Estimated by a model fitted to DFT

When TiGe2(111) (Fddd) on CaCrO4(101) (I4_1/amd) is calculated with ML-predicted r²SCAN+rVV10 (remark: this method failed a lab check: work of separation), the work of separation (WoS) is 0.55 J/m².

When HfO2(001) (P4_2/nmc) on SrBi2O4(100) (C2/m) is calculated with ML-predicted r²SCAN+rVV10, the work of separation (WoS) is 0.61 J/m².

We ran ML-predicted r²SCAN+rVV10 on RuGe(110) (P2_13) on KYS2(10-14) (R-3m) and found that its work of separation (WoS) is 0.8 J/m².

We ran ML-predicted r²SCAN+rVV10 on V3S(110) (I-42m) on TiSb2(101) (I4/mcm) and found that its work of separation (WoS) is 2.26 J/m².

We ran ML-predicted r²SCAN+rVV10 on NaN3(01-12) (R-3m) on Te2O5(001) (P2_1) and found that its work of separation (WoS) is 0.45 J/m².

When Pm-3m YZn(100) on Im-3m K(100) is calculated with ML-predicted r²SCAN+rVV10, the work of separation (WoS) is 0.88 J/m².

We ran ML-predicted r²SCAN+rVV10 on LuIr2(100) (Fd-3m) on GeSe(001) (Pnma) (remark: this method failed a lab check: work of separation) and found that its work of separation (WoS) is 2.22 J/m².

We ran ML-predicted r²SCAN+rVV10 on Cmce Ga(100) on P63/mmc Co(10-11) and found that its work of separation (WoS) is 3.48 J/m².

When the Sn(100)–YF3(111) interface is calculated with ML-predicted r²SCAN+rVV10 (remark: this method failed a lab check: a work of adhesion's change between two substrates), the interfacial cleavage energy is 0.34 J/m².

We ran ML-predicted r²SCAN+rVV10 on P42/mnm TiO2(100) on I4/mmm OsAl2(101) and found that its work of separation (WoS) is 1.79 J/m².

We ran ML-predicted r²SCAN+rVV10 on Sc2C(01-11) (P-3m1) on AuZn(100) (Pm-3m) and found that its work of separation (WoS) is 2.68 J/m².

We ran ML-predicted r²SCAN+rVV10 on Fddd RuAl2(001) on Pn-3m Cu2O(111) and found that its work of separation (WoS) is 2.14 J/m².

When Zr(0001) (P6_3/mmc) on SrTl(111) (Pm-3m) is calculated with ML-predicted r²SCAN+rVV10, the work of separation (WoS) is 2.17 J/m².

When Co2MnGe(100) (Fm-3m) on NdB3O6(10-1) (C2/c) is calculated with ML-predicted r²SCAN+rVV10 (remark: this method failed a lab check: work of separation), the work of separation (WoS) is 1.05 J/m².

We ran ML-predicted r²SCAN+rVV10 on TmTl(110) (Pm-3m) on MgAl2Se4(0001) (R-3m) (remark: this method failed a lab check: work of separation) and found that its work of separation (WoS) is 0.73 J/m².

When Zr3Te(100) (I-4) on HoTl(100) (Pm-3m) is calculated with ML-predicted r²SCAN+rVV10, the work of separation (WoS) is 2.65 J/m².

When P-6m2 WN(10-10) on Pnma CoB(001) is calculated with ML-predicted r²SCAN+rVV10, the work of separation (WoS) is 2.41 J/m².

When Si(111) (Fd-3m) on MgI2(0001) (P-3m1) is calculated with ML-predicted r²SCAN+rVV10, the work of separation (WoS) is 0.3 J/m².

We ran ML-predicted r²SCAN+rVV10 on LiAlGe(110) (F-43m) on ScNiSb(110) (F-43m) and found that its work of separation (WoS) is 2.17 J/m².

We ran ML-predicted r²SCAN+rVV10 on Fm-3m Ca(110) on Pnma NiGe(101) and found that its work of separation (WoS) is 2.43 J/m².

We ran ML-predicted r²SCAN+rVV10 on PdCoO2(0001) (R-3m) on PtSe2(0001) (P-3m1) and found that its work of separation (WoS) is 2.53 J/m².

We ran ML-predicted r²SCAN+rVV10 on YSi2(001) (I4_1/amd) on Pd3Te2(010) (Cmcm) and found that its work of separation (WoS) is 2.62 J/m².

When WB(001) (I4_1/amd) on ZrGe2(021) (Cmcm) is calculated with ML-predicted r²SCAN+rVV10, the work of separation (WoS) is 2.47 J/m².

We ran ML-predicted r²SCAN+rVV10 on the Mg(0001)–BaF2(111) interface (remark: this method failed a lab check: a work of adhesion's change between two substrates) and found that its interfacial cleavage energy is 0.38 J/m².

When TiAl(110) (P4/mmm) on Ni3Sn4(001) (C2/m) is calculated with ML-predicted r²SCAN+rVV10, the work of separation (WoS) is 3.17 J/m².

When Sn(100) (I4_1/amd) on CaAg(010) (Cmcm) is calculated with ML-predicted r²SCAN+rVV10, the work of separation (WoS) is 1.45 J/m².

We ran ML-predicted r²SCAN+rVV10 on Pnma Cr3C2(001) on C2/m Sr2Ru3O10(10-1) and found that its work of separation (WoS) is 4.42 J/m².

When Pm-3m YZn(110) on P4/mmm MnIr(110) is calculated with ML-predicted r²SCAN+rVV10, the work of separation (WoS) is 3.58 J/m².

When Pa-3 CuS2(100) on Fd-3m Ge(110) is calculated with ML-predicted r²SCAN+rVV10 (remark: this method failed a lab check: work of separation), the work of separation (WoS) is 1.14 J/m².

We ran ML-predicted r²SCAN+rVV10 on Cu(100) (Fm-3m) on VIr3(100) (Pm-3m) and found that its work of separation (WoS) is 4.27 J/m².

We ran ML-predicted r²SCAN+rVV10 on Ru(0001) (P6_3/mmc) on GaPO4(0001) (P3_121) (remark: this method failed a lab check: work of separation) and found that its work of separation (WoS) is 2.22 J/m².

When YSi2(101) (I4_1/amd) on SrCaSi(101) (Pnma) is calculated with ML-predicted r²SCAN+rVV10 (remark: this method failed a lab check: work of separation), the work of separation (WoS) is 1.44 J/m².